# Values estimated by a neural network for possibly hypothetical materials (not first-principles results)

[ML-DFT-HSE06] Na2GeSO6 in P-31c, (10-12) surface, from the bulk band edges: VBM depth below vacuum = 8.0 eV
[ML-DFT-HSE06] scandium disilicate in C2/m: ion-clamped dielectric constant = 3.1